SrTiO3/CaZr0.75Ti0.25O3 heterojunction, coherently strained to (001)-oriented CaZrO3 / an ML model of a dielectric-dependent hybrid + spin-orbit coupling (remark: this method failed a lab check) / VBO (SrTiO3 relative to CaZr0.75Ti0.25O3): 0.70 eV
β-Al0.25In0.5Ga1.25O3/β-In0.25Ga1.75O3 heterojunction, coherently strained to (001)-oriented β-Ga2O3 / an ML model of a dielectric-dependent hybrid + spin-orbit coupling (remark: this method failed a lab check) / VBO (β-Al0.25In0.5Ga1.25O3 relative to β-In0.25Ga1.75O3): 0.17 eV
Sr0.5Pb0.5TiO3/PbTiO3 heterojunction, coherently strained to (001)-oriented SrTiO3 / an ML model of a dielectric-dependent hybrid + spin-orbit coupling (remark: this method failed a lab check) / VBO (Sr0.5Pb0.5TiO3 relative to PbTiO3): -0.01 eV
KSbO3/AgNbO3 heterojunction, coherently strained to (001)-oriented LSAT / an ML model of a dielectric-dependent hybrid + spin-orbit coupling (remark: this method failed a lab check) / VBO (KSbO3 relative to AgNbO3): -1.45 eV
SrSnO3/La0.5Y0.5Sc0.5In0.5O3 heterojunction, coherently strained to (001)-oriented LaGa0.25Sc0.75O3 / an ML model of a dielectric-dependent hybrid + spin-orbit coupling (remark: this method failed a lab check) / VBO (SrSnO3 relative to La0.5Y0.5Sc0.5In0.5O3): -0.68 eV
PbTiO3/BaSnO3 heterojunction, coherently strained to (001)-oriented Y0.5Bi0.5LuO3 / an ML model of a dielectric-dependent hybrid + spin-orbit coupling (remark: this method failed a lab check) / VBO (PbTiO3 relative to BaSnO3): 1.55 eV
NaSbO3/KTa0.25Nb0.75O3 heterojunction, coherently strained to (001)-oriented BaZrO3 / an ML model of a dielectric-dependent hybrid + spin-orbit coupling (remark: this method failed a lab check) / VBO (NaSbO3 relative to KTa0.25Nb0.75O3): -0.37 eV
PbSnO3/Sr0.5Pb0.5SnO3 on GdScO3(001) / an ML model of a dielectric-dependent hybrid + spin-orbit coupling (remark: this method failed a lab check) / VBO (PbSnO3 relative to Sr0.5Pb0.5SnO3): 0.05 eV
SrSnO3/BaZrO3 heterojunction, coherently strained to (001)-oriented SrZrO3 / an ML model of a dielectric-dependent hybrid + spin-orbit coupling (remark: this method failed a lab check) / VBO (SrSnO3 relative to BaZrO3): -0.20 eV
β-Al1.25In0.25Ga0.5O3/β-Al0.75Ga1.25O3 heterojunction, coherently strained to (001)-oriented β-Al1.25In0.25Ga0.5O3 / an ML model of a dielectric-dependent hybrid + spin-orbit coupling (remark: this method failed a lab check) / VBO (β-Al1.25In0.25Ga0.5O3 relative to β-Al0.75Ga1.25O3): -0.14 eV
LaGa0.75Sc0.25O3/K0.5Ag0.5TaO3 on NdScO3(001) / an ML model of a dielectric-dependent hybrid + spin-orbit coupling (remark: this method failed a lab check) / VBO (LaGa0.75Sc0.25O3 relative to K0.5Ag0.5TaO3): -0.23 eV
AgNbO3/Sr0.5Ca0.5Zr0.5Hf0.5O3 heterojunction, coherently strained to (001)-oriented BaTiO3 / an ML model of a dielectric-dependent hybrid + spin-orbit coupling (remark: this method failed a lab check) / VBO (AgNbO3 relative to Sr0.5Ca0.5Zr0.5Hf0.5O3): 1.28 eV